Every entry in this file is a machine-learned estimate of what the listed functional would return, not a calculated or measured result. Some random noise has been added.

ML-estimated HSE06 predicts the capture energy (drop in energy on adding one neutral interstitial to the neutral cluster) for an interstitial O atom added to the vacancy-centred Si4V cluster in germanium to be 2.8 eV.
With ML-estimated HSE06, the total vacancy-dopant binding energy for a vacant site bordered by two Be and one Zn in substitutional positions in Ge (remark: all defects neutral) is 2.41 eV.
Density functional theory with ML-estimated HSE06 puts the pair binding energy for the 1NN complex of Li substituting for Ge with an interstitial N atom in germanium (remark: all defects neutral) at 1.8 eV.
If ML-estimated HSE06 is used for a vacant site bordered by one Bi in substitutional positions in Ge after capturing an extra Na atom between lattice sites, the resulting interstitial detachment energy (cost of moving the added interstitial far from the cluster, all species neutral) is 1.3 eV.
